A fitted model's guesses (not simulated directly).

Within ML-r2SCAN+rVV10, melt-quenched amorphous Zr0.7Si0.3O1.66N0.226 (remark: a learned potential made the glass) is found to have a Young's modulus of 122 GPa.

a-Co61Ta19B20 was studied in ML-DFT-r2SCAN (remark: a learned potential made the glass; the modulus is about 15% above a fully relaxed glass's), where its Young's modulus equals 197 GPa.

Within ML-r2SCAN+rVV10, amorphous Ti52Si30La10B8 oxide (remark: a learned potential made the glass) is found to have a Young's modulus of 86 GPa.

Within ML-r2SCAN+rVV10, melt-quenched amorphous 65Al2O3–20Sc2O3–15Y2O3 (mol%) (remark: a learned potential made the glass) is found to have a Young's modulus of 136 GPa.

melt-quenched amorphous Sb11Sn4Se85 was studied in ML-r2SCAN+rVV10 (remark: a learned potential made the glass), where its Young's modulus equals 14.4 GPa.

a-Co63Al19Si18 was studied in ML-DFT-r2SCAN (remark: a learned potential made the glass; the modulus is about 15% above a fully relaxed glass's), where its Young's modulus equals 173 GPa.

amorphous Co59Fe27B14 was studied in ML-DFT-r2SCAN (remark: a learned potential made the glass; the modulus is about 15% above a fully relaxed glass's), where its Young's modulus equals 167 GPa.

Within ML-r2SCAN+rVV10, melt-quenched amorphous Si0.53Y0.24Sr0.17La0.06O1.533N0.098 (remark: a learned potential made the glass) is found to have a Young's modulus of 82 GPa.

Within ML-r2SCAN+rVV10, amorphous Hf68Lu32 oxynitride with 29% N (remark: a learned potential made the glass) is found to have a Young's modulus of 146 GPa.

melt-quenched amorphous La0.6Hf0.4O0.85N0.567 was studied in ML-r2SCAN+rVV10 (remark: a learned potential made the glass), where its Young's modulus equals 93 GPa.

melt-quenched amorphous 64.3SiO2–14B2O3–18.7TiO2–2.9Al2O3 (mol%) was studied in ML-r2SCAN+rVV10 (remark: a learned potential made the glass), where its Young's modulus equals 54 GPa.

Within ML-r2SCAN+rVV10, melt-quenched amorphous 97ZrO2–3TeO2 (mol%) (remark: a learned potential made the glass) is found to have a Young's modulus of 137 GPa.

Within ML-r2SCAN+rVV10, melt-quenched amorphous 70.3SiO2–21.2Al2O3–8.5SrO (mol%) (remark: a learned potential made the glass) is found to have a Young's modulus of 77 GPa.

amorphous P94W6 was studied in ML-DFT-r2SCAN (remark: a learned potential made the glass; the modulus is about 15% above a fully relaxed glass's), where its Young's modulus equals 51.3 GPa.

melt-quenched amorphous 90.7TiO2–9.3Lu2O3 (mol%) was studied in ML-r2SCAN+rVV10 (remark: a learned potential made the glass), where its Young's modulus equals 123 GPa.

Within ML-r2SCAN+rVV10, melt-quenched amorphous 60Al2O3–32HfO2–8TiO2 (mol%) (remark: a learned potential made the glass) is found to have a Young's modulus of 157 GPa.

melt-quenched amorphous 47.1Y2O3–20.6WO3–19.1TiO2–13.2ZrO2 (mol%) was studied in ML-r2SCAN+rVV10 (remark: a learned potential made the glass), where its Young's modulus equals 107 GPa.

Within ML-r2SCAN+rVV10, amorphous Si56Rh37B7 oxynitride with 8% N (remark: a learned potential made the glass) is found to have a Young's modulus of 74 GPa.

melt-quenched amorphous Sn37C32H14N17 (ρ = 2.369 g/cm³) was studied in ML-r2SCAN+rVV10 (remark: a learned potential made the glass), where its Young's modulus equals 99 GPa.

Within ML-r2SCAN+rVV10, amorphous B62Al30Y8 oxynitride with 64% N (remark: a learned potential made the glass) is found to have a Young's modulus of 135 GPa.

Within ML-r2SCAN+rVV10, a-Al50Ta50 (ρ = 2.407 g/cm³) (remark: a learned potential made the glass) is found to have a Young's modulus of 163 GPa.

a-Ti55Y45 was studied in ML-DFT-r2SCAN (remark: a learned potential made the glass; the modulus is about 15% above a fully relaxed glass's), where its Young's modulus equals 49.7 GPa.

Within ML-r2SCAN+rVV10, melt-quenched amorphous B64N36 (ρ = 2.877 g/cm³) (remark: a learned potential made the glass) is found to have a Young's modulus of 476 GPa.

Within ML-r2SCAN+rVV10, melt-quenched amorphous P12In40Te48 (remark: a learned potential made the glass) is found to have a Young's modulus of 30.2 GPa.

Within ML-r2SCAN+rVV10, melt-quenched amorphous 50.9Al2O3–21.6K2O–27.6SiO2 (mol%) (remark: a learned potential made the glass) is found to have a Young's modulus of 67 GPa.

Within ML-r2SCAN+rVV10, melt-quenched amorphous Ge10S61Se29 (remark: a learned potential made the glass) is found to have a Young's modulus of 10.6 GPa.

amorphous Ti₂₇.₈Al₁₃.₇O₂₃.₄N₃₅.₁ was studied in ML-r2SCAN+rVV10 (remark: a learned potential made the glass), where its Young's modulus equals 170 GPa.

Within ML-r2SCAN+rVV10, amorphous Si45Ga24W16In15 oxide (remark: a learned potential made the glass) is found to have a Young's modulus of 58 GPa.

melt-quenched amorphous Hf0.4Lu0.31Si0.29O1.658N0.125 was studied in ML-r2SCAN+rVV10 (remark: a learned potential made the glass), where its Young's modulus equals 117 GPa.

melt-quenched amorphous 42TiO2–30.6HfO2–14.6Al2O3–12.7Ta2O5 (mol%) was studied in ML-r2SCAN+rVV10 (remark: a learned potential made the glass), where its Young's modulus equals 127 GPa.

Within ML-r2SCAN+rVV10, amorphous As14Te48S19Se19 (remark: a learned potential made the glass) is found to have a Young's modulus of 17.0 GPa.

amorphous Ta59La27Hf14 oxide was studied in ML-r2SCAN+rVV10 (remark: a learned potential made the glass), where its Young's modulus equals 93 GPa.